Values estimated by a neural network for materials that may not exist.

compound	space group	system	theory	remark	result
monoclinic SrGaO₂Cl	#12	(101̄) slab	ML-r2SCAN	-	E_surf 0.48 J/m²
rhombohedral Ca₂ScNbO₆	#146	-	ML-r2SCAN	-	hole effective mass 4.2 m0
β-AlₓIn₁₋ₓGaO₃ (x = 0.75)/β-(AlₓGa₁₋ₓ)₂O₃ (x = 0.25) interface, strained to β-Ga₂O₃ (010)	-	-	an ML model of a dielectric-dependent hybrid+SOC	this method failed a lab check	barrier height for holes going from β-Al₀.₇₅In₀.₂₅GaO₃ to β-Al₀.₅Ga₁.₅O₃ -0.06 eV
monoclinic Sc₃SiC	#8	-	ML-PBEsol	-	incompressibility 99 GPa
ScCoGa5	P4/mmm	neutral Co vacancy, Co-rich	ML-r2SCAN	-	formation enthalpy 1.36 eV
Ba6CoK5	Cm	-	ML-r2SCAN+rVV10	-	estimated band-gap energy 0.00 eV
monoclinic Ba₃NSe	#15	(110) slab	ML-r2SCAN	-	E_surf 0.30 J/m²
ZrPt6Cu	P4/mmm	(110) surface	ML-RPBE	-	ΔE_ads(OH) at the RPBE level -0.06 eV
monoclinic BiInS₃	#11	-	ML-r2SCAN and r2SCAN+rVV10	-	electronic part of the relative permittivity (ε_el) 8.8
δ-Ni₂Si(001)/TiO₂(100) (P4₂/mnm) interface	-	-	ML-r2SCAN+rVV10 with HSE06 band edges	this method failed a lab check	barrier height Φ_Bn 0.45 eV
Si(MoO3)2	P21/c	interstitial H	ML-r2SCAN with HSE06 band edges	further charges may be stable	(+/0) defect level above the top of the valence band 1.32 eV
ZrCu₅ on AlGaN₂(0001̄)	-	-	ML-r2SCAN	-	interfacial energy γ 0.67 J/m²
InₓAl₁₋ₓP (x = 0.75)/GaAs interface, strained to InP (001)	-	-	ML-HSE06+SOC	this method failed a lab check	barrier height for holes going from In₀.₇₅Al₀.₂₅P to GaAs -0.66 eV
cubic CaZr₂	#227	(111) slab	ML-RPBE	-	hydrogen adsorption energy calculated with the RPBE functional -0.83 eV
Hf(SeO4)Se	C2/m	-	ML-r2SCAN+U	-	estimated band-gap energy 2.10 eV
glassy Ge–Te–Se (6 at.% Ge, 88 at.% Te and 6 at.% Se)	-	-	ML-r2SCAN+rVV10	a learned potential made the glass	elastic modulus 18.8 GPa
melt-quenched amorphous Co–Si–P (73 at.% Co, 13 at.% Si and 14 at.% P)	-	-	ML-r2SCAN	a learned potential made the glass	ΔE_f -0.15 eV/atom
CaAg on AlGaN2(000-1)	-	-	ML-r2SCAN	-	interfacial energy γ 1.03 J/m²
InAs/HgₓCd₁₋ₓSe (x = 0.6875) interface, strained to InP (001)	-	-	ML-HSE06+SOC	this method failed a lab check	barrier height for holes going from InAs to Hg₀.₆₈₇₅Cd₀.₃₁₂₅Se 0.27 eV
2L-PdTeS	-	-	ML-r2SCAN+rVV10	this method failed a lab check	ideal work of separation 0.546 J/m²
CuZn(110)/NbC(110) (rock salt structure) interface	-	-	ML-r2SCAN+rVV10	this method failed a lab check	work of separation W_sep 3.26 J/m²
amorphous W73Na17Ga10 oxide	-	-	ML-r2SCAN+rVV10	a learned potential made the glass	ΔE_f -2.24 eV/atom
glassy HfAlSiOx (Hf:Al:Si = 62:31:7)	-	-	ML-r2SCAN+rVV10	a learned potential made the glass	ΔE_f -3.53 eV/atom
trigonal Nb₁₀Ge₆C	#162	-	ML-r2SCAN	-	plasma frequency 3.20 eV
amorphous Co60Ti21Nb19	-	-	ML-r2SCAN	a learned potential made the glass; the modulus is about 15% above a fully relaxed glass's	elastic modulus 139 GPa
monoclinic SrScF₅	#15	at 300 K	ML-r2SCAN	-	lattice thermal conductivity κ_l in the absence of isotopic disorder 2.27 W/m-K
orthorhombic FeNi₂	#71	(110) slab	ML-BEEF-vdW, on RPBE's structures	-	H adsorption energy (BEEF-vdW) -0.42 eV
orthorhombic Ti₂CuN	#63	-	ML-r2SCAN	-	estimated band-gap energy 0.00 eV
ErSbF8	P21/m	-	ML-r2SCAN and r2SCAN+rVV10	-	electronic part of the relative permittivity (ε_el) 2.24
orthorhombic Co₃(SbO₃)₂	#58	(011) slab, from the bulk band edges	ML-r2SCAN+U	-	ionization potential 5.42 eV
Li4ZnCu3F12	Im-3	-	ML-r2SCAN	-	hole effective mass 25.2 m0
monoclinic Ca₄Al₂Si₂O₁₁	#5	-	ML-r2SCAN	-	static ε_r 15.0